Values estimated by a neural network for possibly hypothetical materials:

Fe$_{2}$LiNaP$_{2}$ (space group P4mm, no. 99) by ML-r2SCAN+rVV10 -> rigidity modulus 35.4 GPa